Surrogate-model predictions

crystal	functional	remark	work of separation [J/m²]
rhombohedral HgIn(11-20) on pyrite-type CuS₂(110)	ML-estimated r2SCAN+rVV10	-	1
Fd-3m LaRh2(111) on P63/mmc MoTe2(0001)	ML-estimated r2SCAN+rVV10	this method failed a lab check: work of separation	1.2
tetragonal CuAl₂(110) on ε-GaSe(0001)	ML-estimated r2SCAN+rVV10	this method failed a lab check: work of separation	0.4
tetragonal Cu₂ZnSiTe₄(110) on rhombohedral RbNdS₂(10-14)	ML-estimated r2SCAN+rVV10	-	0.5
α-Al(111) on orthorhombic TiSi(001)	ML-estimated r2SCAN+rVV10	-	2.4
hexagonal ZnO(10-10) on GaSe(0001) [P6₃/mmc]	ML-estimated r2SCAN+rVV10	-	0.4
cubic Laves phase YPt₂(111) on D03 LaMg₃(111)	ML-estimated r2SCAN+rVV10	-	3.3
tetragonal TiAl(110) on bcc V(110)	ML-estimated r2SCAN+rVV10	-	4
P6222 TaGe2(10-10) on Pm-3m TmAu(110)	ML-estimated r2SCAN+rVV10	-	2.8
tetragonal Ta₂B(101) on hexagonal MoN(10-10)	ML-estimated r2SCAN+rVV10	-	4.6
cubic CdTe(111)A on cubic InSb(111)A	ML-estimated r2SCAN+rVV10	-	0.7
cubic TiW(111) [bcc (111)] on marcasite-type NiSb₂(010)	ML-estimated r2SCAN+rVV10	-	3.5
orthorhombic Ta₃N₅(001) on rhombohedral MgAl₂Se₄(0001)	ML-estimated r2SCAN+rVV10	-	0.4
β-CdUO₄(010) on tetragonal AgYTe₂(001)	ML-estimated r2SCAN+rVV10	-	0.8
tetragonal Cu₂ZnSiTe₄(001) on tetragonal NaMgAs(101)	ML-estimated r2SCAN+rVV10	-	0.6
Pd(111) on Mo5Si3(101) (W5Si3 structure)	ML-estimated r2SCAN+rVV10	this method has passed no lab check, and failed one on pairs that react	4.5
Pm-3m ZrRu(100) on P-6m2 GaSe(0001)	ML-estimated r2SCAN+rVV10	this method failed a lab check: work of separation	2.1
cubic TiIr₃(100) on cubic GaAs(110)	ML-estimated r2SCAN+rVV10	this method failed a lab check: work of separation	3.2
tetragonal Zr₃GeO₈(001) on hexagonal SrIn₂P₂(0001)	ML-estimated r2SCAN+rVV10	-	1.2
Pm-3m NbO(110) on Pnnm CaCl2(110)	ML-estimated r2SCAN+rVV10	this method failed a lab check: work of separation	0.9
hexagonal Sm(0001) on orthorhombic W₂C(101)	ML-estimated r2SCAN+rVV10	-	4
hexagonal Mg(10-10) on scheelite-type CaZnF₄(001)	ML-estimated r2SCAN+rVV10	this method failed a lab check: work of separation	0.8
orthorhombic Y₃Ge₄(001) on rhombohedral Bi₂GeTe₄(0001)	ML-estimated r2SCAN+rVV10	this method failed a lab check: work of separation	0.9
CoAl(110)/wurtzite-type ZnO(10−10) interface	ML-estimated r2SCAN+rVV10	this method failed a lab check: a work of adhesion's change between two substrates	1.6